Surrogate-model predictions for known or invented materials:

When tetragonal cesium tin chloride (Cs₂SnCl₆) in P4/mnc, No. 128 is calculated with ML-r²SCAN+rVV10, the estimated least direct gap with spin-orbit coupling is 3.0 eV.
When BaSrW2O8 in I-4m2 is calculated with ML-r²SCAN, the estimated least direct gap with spin-orbit coupling is 5.2 eV.
When triclinic C₁₄H₁₄FN₃O₃S in P1̄, No. 2 is calculated with ML-r²SCAN+rVV10, the estimated least direct gap with spin-orbit coupling is 2.9 eV.
We ran ML-r²SCAN+rVV10 on Li5TlBr6 in C2/m and found that its estimated least direct gap with spin-orbit coupling is 3.9 eV.
When triclinic silver magnesium gallium selenide (AgMg₂GaSe₄) in P1̄, No. 2 is calculated with ML-GW (G0W0 from r²SCAN), the estimated least direct gap with spin-orbit coupling is 2.8 eV.
When K4ZnO3 in Cc is calculated with ML-r²SCAN, the estimated least direct gap with spin-orbit coupling is 2.0 eV.
We ran ML-HSE06 on Bi3(TeO6)(BO3) in P63 and found that its estimated least direct gap with spin-orbit coupling is 3.7 eV.
When tetragonal sodium indium aluminum telluride (NaIn₄AlTe₈) in P4̄2m, No. 111 is calculated with ML-r²SCAN+rVV10, the estimated least direct gap with spin-orbit coupling is 0.8 eV.
We ran ML-r²SCAN+rVV10 on monoclinic Rb₃HIBr in P2₁/m, No. 11 and found that its estimated least direct gap with spin-orbit coupling is 3.7 eV.
When monoclinic Ag₃Sc(VO₄)₂ in C2/m, No. 12 is calculated with ML-GW (G0W0 from r²SCAN), the estimated least direct gap with spin-orbit coupling is 3.7 eV.
We ran ML-r²SCAN+rVV10 on orthorhombic rubidium silver chloride (RbAgCl₂) in Cmcm, No. 63 and found that its estimated least direct gap with spin-orbit coupling is 2.8 eV.
We ran ML-HSE06 on monoclinic CsNaYI₃Cl₂ in C2/c, No. 15 and found that its estimated least direct gap with spin-orbit coupling is 4.2 eV.